Output of a DFT surrogate.

When the (1 0 1) surface of GaFeGe2 [#136] is calculated with an ML model of the study of adsorption in HSE06 (starting from r²SCAN's structures), the adsorption energy of O by HSE06 is 0.02 eV.